Properties predicted by machine learning (not calculations)

Calculations on orthorhombic Fe<sub>3</sub>Al<sub>3</sub>Si (#65) with ML-DFT-PBEsol yield a predicted electronic band gap of 0.00 eV.

Calculations on the ZrAs–InAs(001) interface with ML-r²SCAN with HSE06 band edges (remark: this method failed a lab check) yield an n-type SBH of -0.37 eV.

With ML-DFT (r2SCAN), we obtain for ZrCo6Ge6 (Immm) a predicted electronic band gap of 0.00 eV.

Calculations on glassy Mo<sub>32</sub>W<sub>11</sub>B<sub>42</sub>N<sub>15</sub> with ML-DFT (r2SCAN) (remark: a learned potential made the glass) yield an energy of formation ΔE<sub>f</sub> of -0.14 eV/atom.